Surrogate-model predictions

Cu (111)/B-terminated MoB$_{2}$ (0001) (rhombohedral MoB$_{2}$ structure) interface by ML-estimated r2SCAN+rVV10 (remark: this method has passed no lab check, and failed one on pairs that react) -> interfacial work of separation 3.25 J m⁻²
R-3 MgPSe3(0001) on P-3m1 PtS2(0001) by ML-estimated r2SCAN+rVV10 -> interfacial work of separation 0.3 J m⁻²
KHoS$_{2}$ (10$\bar{1}$4)/InGaSb$_{2}$ (112) [zincblende (110)] junction by ML-estimated r2SCAN+rVV10 -> interfacial work of separation 0.5 J m⁻²
Sm (0001)/YH$_{2}$ (110) junction by ML-estimated r2SCAN+rVV10 -> interfacial work of separation 1.77 J m⁻²
Cmcm YGe3(010) on Imma BaPbO3(121) by ML-estimated r2SCAN+rVV10 (remark: this method failed a lab check: work of separation) -> interfacial work of separation 4.51 J m⁻²
YGe$_{3}$ (010)/Nb (111) junction by ML-estimated r2SCAN+rVV10 -> interfacial work of separation 4.13 J m⁻²
AgGaTe$_{2}$ (110)/KErS$_{2}$ (10$\bar{1}$4) junction by ML-estimated r2SCAN+rVV10 -> interfacial work of separation 0.46 J m⁻²
Ama2 Sr2GeSe4(100) on Fd-3m Lu2Sn2O7(110) by ML-estimated r2SCAN+rVV10 -> interfacial work of separation 1.01 J m⁻²
Fm-3m Al(110) on Fm-3m La(100) by ML-estimated r2SCAN+rVV10 -> interfacial work of separation 2.32 J m⁻²
ScGe (010)/PdCu$_{3}$ (100) junction by ML-estimated r2SCAN+rVV10 -> interfacial work of separation 2.81 J m⁻²
Pb (111)/BiPO$_{4}$ (0001) junction by ML-estimated r2SCAN+rVV10 (remark: this method failed a lab check: work of separation) -> interfacial work of separation 0.65 J m⁻²
P4/mmm CoPt(001) on I4/mmm TiH2(101) by ML-estimated r2SCAN+rVV10 -> interfacial work of separation 4.07 J m⁻²